Machine-learning estimates, not calculations

We ran estimated HSE06 on the Te-Fe pair (Te_N–Fe_i) in sinoite (Si2N2O) and found that its association energy (Te_N^• + Fe_i^× ⇌ (Te_N-Fe_i)^•, energy released on pairing) is 0.5 eV.
When the Si-K pair (Si_Zr–K_i) in ordered Hf0.5Zr0.5O2 (Pc) (chemically ordered alloy) is calculated with surrogate HSE06, the association energy (Si_Zr′ + K_i^• ⇌ (Si_Zr-K_i)^×, energy released on pairing) is 0.86 eV.